Nb3Ga2/SiGe(001) interface
functional: ML-r2SCAN with HSE06 band edges
remark: this method failed a lab check
n-type Schottky barrier height: 0.5 eV

Ag8 S3 Se12 Te1 Y8 (P2_1/m, No. 11)
functional: ML-r2SCANh
remark: without LO-TO splitting
highest Γ-point phonon frequency: 288 1/cm

O6 Si1 Tc2 (P4_2/mnm, No. 136), (1 1 0) face
functional: ML-r2SCAN meta-GGA
ionization potential: 6.3 eV

O4 Se1 Zr1 (P2_12_12_1, No. 19)
functional: ML-r2SCAN meta-GGA
clamped-ion dielectric permittivity ε(∞): 3.7